| crystal | space group | theory | CBM effective mass [m_e] |
|---|---|---|---|
| Mg2InNbN4 | Pmn2_1 | ML-DFT (r2SCAN) | 0.59 |